Surrogate-model predictions

hexagonal La2O3 [No. 164], pair made of a substitutional Si impurity at the La site and interstitial Li | ML-hybrid DFT (HSE06) | binding energy (positive if they attract) (between neutral defects) 1.19 eV
monoclinic HfO2 [No. 14], pair made of a substitutional As impurity at the O site and a substitutional Ba impurity at the Hf site | ML-estimated hybrid DFT (HSE06) | binding energy (positive if they attract) (between neutral defects) 3.56 eV
zinc-blende CdTe [F-43m], In on Cd's site next to interstitial C | surrogate hybrid DFT (HSE06) (remark: shallow levels aren't counted) | transition level below conduction band (+3/+1) 1.42 eV
cubic diamond (C), pair made of substitutional P and substitutional Pt | ML-estimated hybrid DFT (HSE06) | binding energy (positive if they attract) (Fermi level at the valence band's top) -1.65 eV
α-SnO, pair made of a substitutional Cl impurity at the O site and a substitutional Ti impurity at the Sn site | ML-estimated hybrid DFT (HSE06) | binding energy (positive if they attract) (Cl_O(+1) + Ti_Sn(0) → Cl_O–Ti_Sn(+1)) 0.08 eV
zinc-blende SiGe [F-43m], Zn on Ge's site next to interstitial Ge, an ordered alloy | ML-predicted hybrid DFT (HSE06) | binding energy (positive if they attract) (Zn_Ge(-2) + Ge_i(+2) + h⁺ → Zn_Ge–Ge_i(+1)) 2.01 eV
HfZrO4 [No. 7], pair made of a substitutional B impurity at the Hf site and a substitutional Sr impurity at the Hf site, ordered mixed crystal | ML-hybrid DFT (HSE06) | binding energy (positive if they attract) (between neutral defects) 1.8 eV
β-Si3N4, pair made of a substitutional Ti impurity at the Si site and interstitial Cr | surrogate hybrid DFT (HSE06) (remark: shallow levels aren't counted) | transition level above valence band (+1/0) 2.67 eV
CaF2 [No. 225], pair made of a substitutional Li impurity at the Ca site and interstitial K | ML-predicted hybrid DFT (HSE06) | binding energy (positive if they attract) (Li_Ca(0) + K_i(+1) → Li_Ca–K_i(+1)) 0.74 eV
ZnO [P63mc], N migration by the interstitial mechanism, wurtzite, charge +3 | ML-DFT (r2SCAN) | migration barrier 1.37 eV
wurtzite AlN, Ge_{i} migration, doubly negative | ML-predicted DFT (r2SCAN) | migration barrier 1.69 eV
zinc-blende GaP, Sr_{i} migration, doubly positive | ML-predicted hybrid DFT (HSE06) | migration barrier 1.46 eV
4H-SiC, pair made of a substitutional F impurity at the C site and a substitutional O impurity at the C site | ML-hybrid DFT (HSE06) (remark: shallow levels aren't counted) | transition level above valence band (+5/+3) 0.17 eV
Pt [Fm-3m], Sr migration by the vacancy mechanism, fcc, on Pt's site, paired with a vacancy of Pt | ML-DFT (r2SCAN) | migration barrier 2.05 eV
rhombohedral LaAlO3, pair made of a substitutional C impurity at the La site and a vacant O site | estimated hybrid DFT (HSE06) | binding energy (positive if they attract) (C_La(-2) + v_O(0) → C_La–v_O(-2)) 1.46 eV
bixbyite In2O3, C_{i} migration, doubly positive | ML-predicted DFT (r2SCAN) | migration barrier 1.58 eV
hexagonal GaN, pair made of a substitutional Sr impurity at the Ga site and interstitial Be | ML-predicted hybrid DFT (HSE06) | binding energy (positive if they attract) (Sr_Ga(-1) + Be_i(+2) → Sr_Ga–Be_i(+1)) 1.54 eV
alpha-quartz SiO2 [P3221], Ga on Si's site next to interstitial Cr | ML-estimated hybrid DFT (HSE06) (remark: shallow levels aren't counted) | transition level above valence band (+1/0) 3.9 eV
zinc-blende ZnTe, P_{i} migration, singly positive | ML-predicted DFT (r2SCAN) | migration barrier 0.53 eV
rutile TiO2 [P42/mnm], F on O's site next to interstitial N | ML-predicted hybrid DFT (HSE06) (remark: shallow levels aren't counted) | transition level below conduction band (0/-1) 0.34 eV
zinc-blende InP [No. 216], pair made of a substitutional F impurity at the P site and interstitial Ni | ML-predicted hybrid DFT (HSE06) (remark: shallow levels aren't counted) | transition level above valence band (+2/0) 0.88 eV
baddeleyite (ZrO2), pair made of a substitutional F impurity at the O site and a substitutional W impurity at the Zr site | surrogate hybrid DFT (HSE06) | binding energy (positive if they attract) (F_O(+1) + W_Zr(-1) → F_O–W_Zr(0)) 0.3 eV
BeO [P63mc], Ti migration by the interstitial mechanism, wurtzite, charge +4 | ML-hybrid DFT (HSE06) | migration barrier 2.45 eV
2H-MoS2, pair made of a substitutional Ti impurity at the Mo site and a substitutional Y impurity at the Mo site | ML-estimated hybrid DFT (HSE06) | binding energy (positive if they attract) (Ti_Mo(-1) + Y_Mo(-1) → Ti_Mo–Y_Mo(-2)) -0.01 eV
ordered crystalline InGaZnO4, Ta_{i} migration, triply positive | ML-estimated DFT (r2SCAN) | migration barrier 1.15 eV
zinc-blende GaAs [No. 216], pair made of a substitutional Al impurity at the Ga site and a substitutional Ta impurity at the Ga site | ML-predicted hybrid DFT (HSE06) | binding energy (positive if they attract) (Al_Ga(0) + Ta_Ga(0) → Al_Ga–Ta_Ga(0)) 0.04 eV
ordered zinc-blende InGaAs2, diffusion of As-site I via As vacancies, triply positive | estimated DFT (r2SCAN) | migration barrier 2.4 eV
ceria (CeO2) [Fm-3m], P on Ce's site next to a vacancy of Ce | ML-predicted hybrid DFT (HSE06) (remark: shallow levels aren't counted) | transition level above valence band (-3/-5) 3.52 eV
α-quartz GeO2, Mn_{i} migration, singly positive | ML-predicted DFT (r2SCAN) | migration barrier 0.38 eV
h-BN [No. 194], pair made of a substitutional Al impurity at the B site and a substitutional Ga impurity at the B site | estimated hybrid DFT (HSE06) (remark: shallow levels aren't counted) | transition level above valence band (+1/0) 0.22 eV
theta-Al2O3, pair made of a substitutional Be impurity at the Al site and a substitutional Zr impurity at the Al site | surrogate hybrid DFT (HSE06) | binding energy (positive if they attract) (Be_Al(-1) + Zr_Al(+1) → Be_Al–Zr_Al(0)) 0.75 eV
Si-I, pair made of substitutional Ag and interstitial Fe | ML-predicted hybrid DFT (HSE06) (remark: shallow levels aren't counted) | transition level above valence band (+1/0) 0.53 eV